A fitted model's guesses (not first-principles results):

Ba$_4$Al$_6$In$_7$SiRh$_2$ (P1, no. 1) by ML-DFT (r2SCAN) → interband imaginary permittivity ε″ at 2 eV 22.6
La7Cr2Ga2Fe6Ag10 (P2/m) by ML-DFT (r2SCAN) → interband imaginary permittivity ε″ at 2 eV 17.2
Y6NiTe2 (P-62m) by ML-DFT (r2SCAN) → interband imaginary permittivity ε″ at 2 eV 13.9
Hf2BiSb2 (P4/mbm) by ML-DFT (r2SCAN) → interband imaginary permittivity ε″ at 2 eV 20.5
Y$_2$NiAuIn$_4$ (Amm2, no. 38) by ML-DFT (r2SCAN) → interband imaginary permittivity ε″ at 2 eV 22.0
InAu$_2$ScAl (P4/nmm, no. 129) by ML-DFT (r2SCAN) → interband imaginary permittivity ε″ at 2 eV 20.0
Y$_6$AsS$_2$O$_3$ (C2/m, no. 12) by ML-r²SCAN+rVV10 → interband imaginary permittivity ε″ at 2 eV 6.28
ZrRuRhNi (Pmmm) by ML-DFT (r2SCAN) → interband imaginary permittivity ε″ at 2 eV 23.6
Y$_2$Ge$_5$ (P4/mbm, no. 127) by ML-DFT (r2SCAN) → interband imaginary permittivity ε″ at 2 eV 21.2
TiV$_2$B$_6$ (P6/mmm, no. 191) by ML-DFT (r2SCAN) → interband imaginary permittivity ε″ at 2 eV 18.2
AlSi$_3$RuW$_5$ (Pmma, no. 51) by ML-DFT (r2SCAN) → interband imaginary permittivity ε″ at 2 eV 24.3
F$_3$Pd$_{12}$Au (Pmm2, no. 25) by ML-DFT (r2SCAN) → interband imaginary permittivity ε″ at 2 eV 16.5
Y2Ti3Ga5 (Ibam) by ML-DFT (r2SCAN) → interband imaginary permittivity ε″ at 2 eV 17.9
CaMg7Nb16B32Mo8 (P3m1) by ML-DFT (r2SCAN) → interband imaginary permittivity ε″ at 2 eV 21.2
Sr$_5$Mn$_2$Au$_5$F (Cmcm, no. 63) by ML-r²SCAN+rVV10 → interband imaginary permittivity ε″ at 2 eV 11.1
Ba$_4$Bi$_2$Sb$_4$Au$_9$Se (P$\bar{4}$m2, no. 115) by ML-r²SCAN+rVV10 → interband imaginary permittivity ε″ at 2 eV 15.0
Ir$_4$SnB$_4$ (P$\bar{1}$, no. 2) by ML-DFT (r2SCAN) → interband imaginary permittivity ε″ at 2 eV 17.8
ScGa$_3$ (Pm$\bar{3}$m, no. 221) by ML-DFT (r2SCAN) → interband imaginary permittivity ε″ at 2 eV 40.7
Ba$_{15}$Al$_2$Ga$_{35}$Ni$_{23}$ (C2/m, no. 12) by ML-DFT (r2SCAN) → interband imaginary permittivity ε″ at 2 eV 16.6
YPd$_6$As$_4$ (P$\bar{6}$m2, no. 187) by ML-DFT (r2SCAN) → interband imaginary permittivity ε″ at 2 eV 12.9
LuHfAs$_5$Ir$_6$ (P$\bar{1}$, no. 2) by ML-DFT (r2SCAN) → interband imaginary permittivity ε″ at 2 eV 19.0
PdCuRu$_2$ (Pmma, no. 51) by ML-DFT (r2SCAN) → interband imaginary permittivity ε″ at 2 eV 33.1
Hf$_4$BNb$_2$ (Cmcm, no. 63) by ML-DFT (r2SCAN) → interband imaginary permittivity ε″ at 2 eV 20.7
Ba$_5$NiCr$_4$ (P4/mmm, no. 123) by ML-DFT (r2SCAN) → interband imaginary permittivity ε″ at 2 eV 12.0
VIr$_2$ (P6/mmm, no. 191) by ML-DFT (r2SCAN) → interband imaginary permittivity ε″ at 2 eV 49.1
La9Ce5Zr6Ga9Si3 (Immm) by ML-DFT (r2SCAN) → interband imaginary permittivity ε″ at 2 eV 21.0
Au$_8$Si (I4/mmm, no. 139) by ML-DFT (r2SCAN) → interband imaginary permittivity ε″ at 2 eV 9.0
LaYGa$_4$ (P2$_1$/m, no. 11) by ML-DFT (r2SCAN) → interband imaginary permittivity ε″ at 2 eV 19.2
Y2Re3GaSn4 (P-4m2) by ML-DFT (r2SCAN) → interband imaginary permittivity ε″ at 2 eV 18.3
Rh$_4$SnSb (Cmcm, no. 63) by ML-DFT (r2SCAN) → interband imaginary permittivity ε″ at 2 eV 27.5
Mn$_2$Ir$_5$Cu (Pbam, no. 55) by ML-DFT (r2SCAN) → interband imaginary permittivity ε″ at 2 eV 36.4
NiPdPtCu (Pmmm, no. 47) by ML-DFT (r2SCAN) → interband imaginary permittivity ε″ at 2 eV 19.2